Machine-learning estimates, not calculations

1. ferroelectric orthorhombic HfO2, complex of N at the O position and Si at the O position: surrogate HSE06 (remark: shallow levels aren't counted) transition level ε(+5/+3) measured from the VBM 2.47 eV